Surrogate-model predictions

{"compound": "RuGe(100) grown on cesium hexachloroplatinate (100)", "method": "ML-r2SCAN+rVV10", "work of separation W_sep [J m-2]": 0.37}
{"compound": "P4/mmm TiAl(110) on I4/mmm In(001)", "method": "ML-r2SCAN+rVV10", "work of separation W_sep [J m-2]": 1.98}
{"compound": "ruthenium(10-10) grown on thallium indium diselenide (100)", "method": "ML-r2SCAN+rVV10", "remark": "this method failed a lab check: work of separation", "work of separation W_sep [J m-2]": 1.86}
{"compound": "beryllium oxide (11-20) grown on dicalcium silicide (100)", "method": "ML-r2SCAN+rVV10", "work of separation W_sep [J m-2]": 0.58}